Co1 Ho1 Se2 (space group #71) by ML-DFT (r2SCAN) -> absorptive part of the interband relative permittivity at 1 eV 5.8
B1 F3 Ge3 O3 (space group #6), at a temperature of 300 K by ML-r2SCAN+U -> median lifetime of heat-carrying phonons 5.9 ps
Au1 Ta2 (space group #69) by ML-DFT (r2SCAN) -> ρ × λ (best axis) 7.8 ×10⁻¹⁶ Ω m²
Ga4 V1 Zr1 (space group #123) by ML-DFT (r2SCAN) -> energy of the lowest non-ferromagnetic order relative to the ferromagnetic state -62 meV per magnetic atom
trisulfane (H2S3) (space group #12), at a temperature of 300 K by ML-r2SCAN+rVV10 -> median lifetime of heat-carrying phonons 2.28 ps
Pd(001)/SrHfO3(001) (orthorhombic perovskite type) by ML-r2SCAN+rVV10 -> interfacial separation 1.81 angstrom
Eu1 Ge1 I1 Sb1 (space group #129) by ML-DFT (r2SCAN) -> vibrational Helmholtz free energy at 50 K 16.1 meV atom⁻¹
In3 Ir2 Mn2 (space group #62) by ML-DFT (r2SCAN) -> absolute spin polarisation at the Fermi level 0.6 %